# ML estimates (not simulated directly)

With ML-r²SCAN+rVV10, we obtain for a neutral Cu vacancy in CuAl3F20 (C2) (Cu-rich) a formation energy of 9.35 eV.
With ML-r2SCAN, we obtain for a (110)-oriented surface of AlCu4Sc5 (P4/mmm) a γ_surf of 1.43 J/m².
Calculations on a native gallium interstitial in Ga2CaSiAs4 (I-42m) with ML-HSE06 (remark: further charges may be stable) yield an ε(0/+) − Ev of 0.91 eV.
With ML-r2SCAN, we obtain for the (112) surface of NbCo2Pt (P4/mmm) an E_vac − EF of 4.74 eV.
Calculations on substitutional aluminum on the magnesium site in Cd2Mg2Te3Se (C2) with ML-r²SCAN+rVV10 with HSE06 band edges (remark: further charges may be stable) yield an ε(0/+) − Ev of 2.31 eV.
Calculations on AuGaZn3ScY4 (R3m) with ML-r2SCAN yield an E_form of -0.53 eV/atom.
Calculations on Bi3Pd4MgSr2 (P-4m2) with ML-r²SCAN+rVV10 yield an E_form of -0.67 eV/atom.
Calculations on substitutional fluorine on the selenium site in Be2CdSe3 (Fdd2) (at the allowed chemical potentials that minimize its formation energy) with ML-r²SCAN with HSE06 band edges (remark: further charges may be stable) yield a formation energy with the Fermi level at midgap of 1.85 eV.
With ML-r2SCAN, we obtain for SO3 (R-3) an elastic shear modulus of 7.4 GPa.
Calculations on the InAs1−xPx (x = 0.875)/In0.25Ga0.75As0.375P0.625 heterojunction on a (001) InP substrate with ML-HSE06+SOC (remark: this method failed a lab check) yield a valence-band offset (InAs0.125P0.875 minus In0.25Ga0.75As0.375P0.625) of -0.32 eV.
Calculations on amorphous Se-Te-As-Ge (13 at.% Te, 10 at.% As and 7 at.% Ge, balance Se) with ML-r²SCAN+rVV10 (remark: a learned potential made the glass) yield a mass density (ρ) of 4.50 g/cm³.
With ML-HSE06, we obtain for the (0001) surface of Li16Ta2ON8 (R-3) (from the bulk band edges) an ionization potential (IP) of 4.06 eV.
With ML-r²SCAN+rVV10 with HSE06 band edges, we obtain for interstitial Ga in ScGaS2 (R-3m) (remark: further charges may be stable) an ε(0/+) − Ev of 0.71 eV.
Calculations on substitutional chlorine on the selenium site in ZnYCsSe3 (Cmcm) with ML-DD-RSH-CAM (remark: further charges may be stable) yield an ε(-/0) − Ev of 3.29 eV.
With ML-r2SCAN, we obtain for Sn2ZnBeAs4 (I-42m) an ion-clamped dielectric constant of 12.7.
With ML-r2SCAN, we obtain for VZn3/GaSb (100) an interfacial energy γ of 0.91 J/m².
With ML-RPBE, we obtain for a (110)-oriented surface of Ir4MgSc3 (Im-3m) an E_ads of CO (RPBE) of -2.25 eV.
With ML-r²SCAN with HSE06 band edges, we obtain for a native hafnium interstitial in HfZnN2 (P3m1) (remark: further charges may be stable) an ε(-/0) − Ev of 2.71 eV.
With an ML model of a dielectric-dependent hybrid+SOC, we obtain for the Na0.5Ag0.5Ta0.5Nb0.5O3/LaAlO3 heterojunction on a (001) SrTiO3 substrate (remark: this method failed a lab check) a conduction-band offset (LaAlO3 minus Na0.5Ag0.5Ta0.5Nb0.5O3) of 1.90 eV.
With ML-r2SCAN, we obtain for amorphous HfO2 covered by largely disordered LaSr, interfacial oxygen 2 nm⁻² (remark: a learned potential made the glass; this method failed a lab check) a WF_eff of 3.28 eV.
With ML-r2SCAN, we obtain for amorphous ZrO2 covered by Ga3Mg (remark: a learned potential made the glass) an unrelaxed work of separation of 1.54 J/m².
Calculations on monolayer TiS3 on Os(10-10) with ML-r²SCAN+rVV10 with HSE06 band edges (remark: this method failed a lab check) yield an electron barrier height of 0.08 eV.
With an ML model of a dielectric-dependent hybrid+SOC, we obtain for the β-Al1.5In0.25Ga0.25O3/β-(AlxGa1−x)2O3 (x = 0.375) heterojunction on a (001) β-Al0.5Ga1.5O3 substrate (remark: this method failed a lab check) a conduction-band offset (β-Al0.75Ga1.25O3 minus β-Al1.5In0.25Ga0.25O3) of -0.22 eV.
Calculations on the InxGa1−xAs (x = 0.25)/AlAs1−xSbx (x = 0.5625) heterojunction on a (001) GaSb substrate with ML-HSE06+SOC (remark: this method failed a lab check) yield a valence-band offset (In0.25Ga0.75As minus AlAs0.4375Sb0.5625) of 0.24 eV.
Calculations on amorphous ZrO2 covered by Ru3Fe with ML-r2SCAN (remark: a learned potential made the glass) yield an unrelaxed work of separation of 2.10 J/m².
With ML-r2SCAN, we obtain for a (114)-oriented surface of BeMgTe2 (P-4m2) (from the bulk band edges) an ionization potential (IP) of 5.63 eV.
With ML-r²SCAN+rVV10, we obtain for Td-WTe2/GeSe monolayer an unrelaxed work of separation W_sep of 0.33 J/m².
Calculations on RaRh(BO3)2 (R-3) with ML-r2SCAN yield a hole mass of 3.9 m0.
Calculations on In2Ga6Si4Ag9P11 (Pc) with ML-r2SCAN yield an E_form of -0.16 eV/atom.
Calculations on TiAl (101) bonded to C49-structured TiSi2 (001) with ML-r²SCAN+rVV10 (remark: this method failed a lab check) yield a work of interfacial separation per unit area of 3.46 J/m².
Calculations on CaVFeSi6AgO16 (P21/m) with ML-r²SCAN+U (remark: without LO-TO splitting) yield a highest optical phonon frequency at Γ of 1188 cm-1.
With ML-r2SCAN, we obtain for amorphous Al2O3 covered by crystalline Al3La (remark: a learned potential made the glass; this method failed a lab check) a WF_eff of 3.44 eV.